Surrogate-model predictions

{"compound": "I41md NbAs(001)/Pm-3m TmAu(111) junction", "method": "ML-predicted r2SCAN+rVV10", "work of separation [J m⁻²]": 3.01}
{"compound": "Fm-3m TaN(100)/Pnnm CaBr2(010) junction", "method": "ML-predicted r2SCAN+rVV10", "remark": "this method failed a lab check: work of separation", "work of separation [J m⁻²]": 0.39}
{"compound": "I41/a CaZnF4(101)/F-43m GaP(110) junction", "method": "ML-predicted r2SCAN+rVV10", "work of separation [J m⁻²]": 1.11}
{"compound": "F-43m CdTe(111)B/P63mc BeO(0001)A junction", "method": "ML-predicted r2SCAN+rVV10", "work of separation [J m⁻²]": 0.66}
{"compound": "P6/mmm HfB2(10-11) on Pm-3m HfRu(110)", "method": "ML-predicted r2SCAN+rVV10", "work of separation [J m⁻²]": 4.83}
{"compound": "Im-3m Mo(110)/R-3m As(0001) junction", "method": "ML-predicted r2SCAN+rVV10", "work of separation [J m⁻²]": 2.18}
{"compound": "P4/mmm NbIr(101) on P-3m1 SrMg2Bi2(0001)", "method": "ML-predicted r2SCAN+rVV10", "remark": "this method failed a lab check: work of separation", "work of separation [J m⁻²]": 1.78}
{"compound": "Ccce AuSn4(001) on R-3m Bi3Se4(0001)", "method": "ML-predicted r2SCAN+rVV10", "work of separation [J m⁻²]": 0.33}
{"compound": "Mo(110)/CaSnO3(001) interface", "method": "ML-predicted r2SCAN+rVV10", "remark": "this method failed a lab check: a work of adhesion's change between two substrates", "work of separation [J m⁻²]": 3.47}
{"compound": "I4/mcm W5Si3(100)/P4/nmm LaOF(101) junction", "method": "ML-predicted r2SCAN+rVV10", "remark": "this method failed a lab check: work of separation", "work of separation [J m⁻²]": 1.29}
{"compound": "Fm-3m KH(110) on Pnnm FeSe2(101)", "method": "ML-predicted r2SCAN+rVV10", "work of separation [J m⁻²]": 0.38}
{"compound": "P6/mmm AlB2(10-12)/Fm-3m Au(100) junction", "method": "ML-predicted r2SCAN+rVV10", "work of separation [J m⁻²]": 2.65}